# Predictions of a model fitted to DFT for real and hypothetical materials

compound, space group, case, theory, remark, result
Mo2Li3O5, C2/m, -, ML-r²SCAN+U, -, incompressibility 113 GPa
Co6GaTaS8, P-1, -, ML-r²SCAN, -, predicted band gap 0.0 eV
PtNi2Al2Ta2, Pmm2, -, ML-r²SCAN, -, G 85 GPa
GeSiO3, Pm-3m, -, ML-r²SCANh, -, electronic part of the relative permittivity (ε_el) 4.5
a-Zr0.51La0.25Si0.17Hf0.07O1.141N0.489, -, -, ML-r²SCAN+rVV10, a learned potential made the glass, volumetric mass density 5.7 g/cm^3
PtPd3B4, P2_1/m, "interchange of one Pd atom and one Pt atom, charge: 0", ML-r²SCAN, -, close anti-site pair energy 0.0 eV
Mg4B6O12Se, C2/m, at 300 K, ML-r²SCAN, -, κ_L (isotopically pure) 10 W/(m·K)
tetragonal ZrO2(001)/orthorhombic AlGaN2(100) [wurtzite (11-20)] stack, -, -, ML-r²SCAN+rVV10 with HSE06 band edges, -, valence-band edge of ZrO2 above that of AlGaN2 -1.6 eV
YLa2Ca3Si12, I4_1/amd, -, ML-r²SCAN+rVV10, -, predicted band gap 0.0 eV
SnBa3Te, Pnma, Ba_{i} center, ML-r²SCAN+rVV10 with HSE06 band edges, further charges may be stable, transition level ε(+1/0) measured from the VBM 0.6 eV
Au5MgCa, I-4m2, (001) facet, ML-PBEsol, -, electron work function 4.4 eV
Mg4Ti5SiO16, Cm, -, ML-r²SCAN, -, predicted band gap 3.1 eV
Sn11NiCu2La5, Pmmm, -, ML-r²SCAN, -, formation energy from the elements -0.6 eV/atom
Ti3Al/HfSiO4 gate stack, -, -, ML-r²SCAN, a learned potential made the glass, unrelaxed work of adhesion 2.5 J/m^2
Co4MoV5, P4/mmm, -, ML-r²SCAN, -, G 89 GPa
a-Hf0.68Sc0.32O1.038N0.535, -, -, ML-r²SCAN+rVV10, a learned potential made the glass, elastic modulus 156 GPa
CdBa2S3, Cc, -, ML-r²SCAN, -, "lattice contribution to the thermal conductivity at 300 K (directional average, single isotope per element, r2SCAN + BTE) 1.2 W/(m·K)"
tetragonal ZnIn2Te4(100) with a rhombohedral Ti5Al2C3(0001) overlayer, -, -, ML-r²SCAN+rVV10, this method failed a lab check, ideal work of separation 2.3 J/m^2
amorphous Co65Si20Ti15 oxide, -, -, ML-r²SCAN+rVV10, a learned potential made the glass, elastic modulus 92 GPa
Zn2PdIrBa8, Cmmm, -, ML-r²SCAN, -, plasma frequency 1.9 eV
C11H8N2S, P1, -, ML-r²SCAN+rVV10, -, predicted band gap 2.6 eV
CuHgMg14O16, P4/mmm, -, ML-HSE06, -, predicted band gap 2.3 eV
Ag2MgHfP2O12S, Cc, -, ML-PBE0, -, static dielectric constant 10
SnBaSb2S6, R-3, "Sn_{i} migration, ion charge: 1, path: the easiest", ML-r²SCAN on a learned potential's paths, -, migration energy ΔE_m 0.7 eV